Estimated by a model fitted to DFT

At the ML-HSE06 level, Mo interstitial migration in zinc blende GaP (F-43m) (singly positive) shows a migration barrier of 1.17 eV.
At the surrogate r2SCAN level, Sb interstitial migration in bixbyite Sc2O3 (Ia-3) (singly negative) shows a migration barrier of 1.37 eV.
At the estimated HSE06 level, Ni_i-Na_Al in rhombohedral LaAlO3 (R-3c) (remark: shallow levels aren't counted) shows a transition level above valence band (+1/0) of 1.52 eV.
According to ML-estimated HSE06, Sb_B-La_B in BN (F-43m) has a binding energy (positive if they attract) (Fermi level at mid-gap) of 0.24 eV.
At the ML-estimated HSE06 level, diffusion of Si-site H via Si vacancies in 3C-SiC (F-43m) (doubly negative) shows a migration barrier of 4.4 eV.
At the estimated r2SCAN level, Sr interstitial migration in θ-Al2O3 (C2/m) (doubly positive) shows a migration barrier of 1.17 eV.
According to ML-estimated HSE06, Vac_O-Be_Si in low quartz (SiO2) has a binding energy (positive if they attract) (Fermi level at the valence band's top) of 2.17 eV.
According to ML-estimated HSE06, diffusion of Zr-site In via Zr vacancies in tetragonal ZrO2 (P42/nmc) (net charge -5) has a migration barrier of 2.83 eV.